Machine-learning estimates, not calculations

formula, case, functional, Eb (isolated defects minus complex) for neutral pair from neutral constituents [eV]
monoclinic O2Zr, O monovacancy adjacent to substitutional S on the O site, ML-HSE06 hybrid DFT, 0.26